Surrogate-model predictions

estimated HSE06 predicts that the Re_Si substitutional defect and Ca substituting for Si side by side in β-Si3N4 (remark: shallow levels aren't counted) has an energy of the +2/+1 transition below the conduction band bottom of 5.4 eV.

ML-predicted HSE06 gives Al on Sc's site next to Ga on Sc's site in bixbyite Sc2O3 (remark: shallow levels aren't counted) a ε(+1/0) measured down from the conduction band edge of 5.08 eV.

estimated HSE06 gives a complex of tellurium in place of one oxygen atom and interstitial copper in bixbyite Y2O3 (remark: shallow levels aren't counted) a depth of the +6/+5 level below the CBM of 5.49 eV.